{"compound": "NiLaPoO6", "space_group": "C2, No. 5", "system": "300 K", "method": "ML-r²SCAN+U", "monoisotopic lattice thermal conductivity [W/m·K]": 4.7}
{"compound": "scheelite-type samarium(III) arsenate", "system": "300 K", "method": "ML-DFT-r2SCAN", "monoisotopic lattice thermal conductivity [W/m·K]": 9.4}
{"compound": "Zn2MgGe3Sb3As3", "space_group": "P-42m, No. 111", "system": "300 K", "method": "ML-r²SCAN+rVV10", "monoisotopic lattice thermal conductivity [W/m·K]": 12.0}
{"compound": "SnCd5Cs2Se8", "space_group": "Cc, No. 9", "system": "300 K", "method": "ML-DFT-r2SCAN", "monoisotopic lattice thermal conductivity [W/m·K]": 0.34}
{"compound": "Er2O2PtN2", "space_group": "P321, No. 150", "system": "300 K", "method": "ML-DFT-r2SCAN", "monoisotopic lattice thermal conductivity [W/m·K]": 6.6}
{"compound": "SnInLiSe4", "space_group": "I-4, No. 82", "method": "ML-r²SCAN+rVV10", "lattice contribution to the thermal conductivity at 300 K (directional average, single isotope per element, r2SCAN + BTE) [W/m·K]": 3.6}
{"compound": "Cu4Co6TlLa9O28", "space_group": "P-3c1, No. 165", "system": "temperature: 300", "method": "ML-DFT-r2SCAN", "lattice contribution to the thermal conductivity at 300 K (directional average, single isotope per element, r2SCAN + BTE) [W/m·K]": 2.10}
{"compound": "BeSmCsTe3", "space_group": "Cmcm, No. 63", "system": "300 K", "method": "ML-r²SCAN+rVV10", "monoisotopic lattice thermal conductivity [W/m·K]": 0.99}
{"compound": "YZnF5", "space_group": "C2/c", "system": "at 300 K", "method": "ML-r²SCAN+U", "monoisotopic lattice thermal conductivity [W/m·K]": 2.64}
{"compound": "NpBa2Rb3O6", "space_group": "P2_1, No. 4", "method": "ML-DFT-r2SCAN", "lattice contribution to the thermal conductivity at 300 K (directional average, single isotope per element, r2SCAN + BTE) [W/m·K]": 1.14}
{"compound": "La2CS2F6", "space_group": "I4/mmm, No. 139", "method": "ML-DFT-r2SCAN", "lattice contribution to the thermal conductivity at 300 K (directional average, single isotope per element, r2SCAN + BTE) [W/m·K]": 2.08}
{"compound": "C8H14CuO12", "space_group": "P21", "system": "at 300 K", "method": "ML-DFT-r2SCAN", "monoisotopic lattice thermal conductivity [W/m·K]": 1.20}
{"compound": "Ba11As4Se5", "space_group": "P6_3/mmc, No. 194", "system": "300 K", "method": "ML-r²SCAN+rVV10", "monoisotopic lattice thermal conductivity [W/m·K]": 0.85}
{"compound": "ordered BeTe0.75S0.25", "space_group": "R3m, No. 160", "system": "temperature: 300", "method": "ML-r²SCAN+rVV10", "lattice contribution to the thermal conductivity at 300 K (directional average, single isotope per element, r2SCAN + BTE) [W/m·K]": 50}
{"compound": "MgK6Ge3As6P2", "space_group": "Pc, No. 7", "method": "ML-r²SCAN+rVV10", "lattice contribution to the thermal conductivity at 300 K (directional average, single isotope per element, r2SCAN + BTE) [W/m·K]": 0.62}
{"compound": "NaPS2", "space_group": "Cc", "system": "at 300 K", "method": "ML-r²SCAN+rVV10", "monoisotopic lattice thermal conductivity [W/m·K]": 1.18}
{"compound": "SnCa3S4", "space_group": "R-3, No. 148", "method": "ML-r²SCAN+rVV10", "lattice contribution to the thermal conductivity at 300 K (directional average, single isotope per element, r2SCAN + BTE) [W/m·K]": 2.41}
{"compound": "ordered Mg0.75Cd0.25S", "space_group": "P-43m, No. 215", "method": "ML-DFT-r2SCAN", "lattice contribution to the thermal conductivity at 300 K (directional average, single isotope per element, r2SCAN + BTE) [W/m·K]": 13.3}
{"compound": "AgTaWO6", "space_group": "R3", "system": "at 300 K", "method": "ML-DFT-r2SCAN", "monoisotopic lattice thermal conductivity [W/m·K]": 3.21}
{"compound": "Ca2OBrF", "space_group": "C2/m, No. 12", "system": "300 K", "method": "ML-DFT-r2SCAN", "monoisotopic lattice thermal conductivity [W/m·K]": 2.94}
{"compound": "Ga2In3Ta3N10", "space_group": "Pna2_1, No. 33", "method": "ML-DFT-r2SCAN", "lattice contribution to the thermal conductivity at 300 K (directional average, single isotope per element, r2SCAN + BTE) [W/m·K]": 12.3}
{"compound": "OsPtCl6", "space_group": "C2/c, No. 15", "system": "300 K", "method": "ML-r²SCAN+rVV10", "monoisotopic lattice thermal conductivity [W/m·K]": 2.51}
{"compound": "CaMgP2O7", "space_group": "P-1", "system": "at 300 K", "method": "ML-DFT-r2SCAN", "monoisotopic lattice thermal conductivity [W/m·K]": 2.17}
{"compound": "Sn3HfO8", "space_group": "P2/m, No. 10", "system": "temperature: 300", "method": "ML-DFT-r2SCAN", "lattice contribution to the thermal conductivity at 300 K (directional average, single isotope per element, r2SCAN + BTE) [W/m·K]": 30.9}
{"compound": "Ru2AgInNb2US11", "space_group": "P-1, No. 2", "system": "300 K", "method": "ML-r²SCAN+rVV10", "monoisotopic lattice thermal conductivity [W/m·K]": 1.80}
{"compound": "BaAl2O4 (barium monoaluminate)", "space_group": "P6_3, No. 173", "system": "300 K", "method": "ML-DFT-r2SCAN", "monoisotopic lattice thermal conductivity [W/m·K]": 1.40}
{"compound": "Mg2GaO5B", "space_group": "Pbam, No. 55", "system": "300 K", "method": "ML-r²SCAN+U", "monoisotopic lattice thermal conductivity [W/m·K]": 11.7}
{"compound": "ordered TiSi1.5Ge1.5C4", "space_group": "P1, No. 1", "system": "temperature: 300", "method": "ML-DFT-r2SCAN", "lattice contribution to the thermal conductivity at 300 K (directional average, single isotope per element, r2SCAN + BTE) [W/m·K]": 84}
{"compound": "Li3BiTe3", "space_group": "R-3", "method": "ML-r²SCAN+rVV10", "lattice contribution to the thermal conductivity at 300 K (directional average, single isotope per element, r2SCAN + BTE) [W/m·K]": 1.25}
{"compound": "Pd5Sn2Ti2Cs6", "space_group": "Fm-3m, No. 225", "system": "300 K", "method": "ML-DFT-r2SCAN", "monoisotopic lattice thermal conductivity [W/m·K]": 0.47}
{"compound": "CdI2 (cadmium(II) iodide)", "space_group": "P6_3mc, No. 186", "system": "300 K", "method": "ML-r²SCAN+rVV10", "monoisotopic lattice thermal conductivity [W/m·K]": 1.05}
{"compound": "MnMg2F6", "space_group": "Cmmm, No. 65", "system": "temperature: 300", "method": "ML-DFT-r2SCAN", "lattice contribution to the thermal conductivity at 300 K (directional average, single isotope per element, r2SCAN + BTE) [W/m·K]": 9.1}